## (121) CaMgSnO4 surface (Imma), from the bulk band edges
ML-r2SCAN results
ionization energy: 5.92 eV

## (0001) Sr4PtN2F6 surface (R-3m), from the bulk band edges
ML-r2SCAN results
ionization energy: 4.43 eV

## (201) Ti3O4F4 surface (C222), from the bulk band edges
ML-HSE06 results
ionization energy: 9.33 eV

## (010) Zn2MoWN2F10 surface (C2/c), from the bulk band edges
ML-HSE06 results
ionization energy: 9.18 eV

## BaFe(PO4)F2 (P21/c), (100) surface, from the bulk band edges
ML-r2SCAN+U results
ionization energy: 6.89 eV

## (010) kagome-staircase Ni3V2O8 surface, from the bulk band edges
ML-HSE06 results
ionization energy: 8.49 eV

## (112) ordered AlSb0.5As0.5 surface (P-4m2), from the bulk band edges
ML-HSE06 results
ionization energy: 5.29 eV

## (21-1) C6H6BeN8O4 surface (P2_1/c), from the bulk band edges
ML-r2SCAN+rVV10 results
ionization energy: 7.06 eV

## CsTaY2O6 (Pmn21), (010) surface, from the bulk band edges
ML-r2SCAN results
ionization energy: 4.46 eV

## (110) KZn2GaS4 surface (Pmn2_1), from the bulk band edges
ML-HSE06 results
ionization energy: 5.70 eV

## ZnBe4O5 (Cmc21), (110) surface, from the bulk band edges
ML-r2SCAN results
ionization energy: 6.79 eV

## (001) C14H10HgN6S2 surface (C2/c), from the bulk band edges
ML-HSE06 results
ionization energy: 6.64 eV

## (10-14) MgZr4(AsO4)6 surface (R-3), from the bulk band edges
ML-HSE06 results
ionization energy: 8.70 eV

## WO3 (Pc), (010) surface, from the bulk band edges
ML-r2SCAN+rVV10 results
ionization energy: 8.75 eV

## (001) Cu2TiF8 surface (I222), from the bulk band edges
ML-r2SCAN results
ionization energy: 8.84 eV

## (001) TcTeO4 surface (P2/c), from the bulk band edges
ML-HSE06 results
ionization energy: 6.43 eV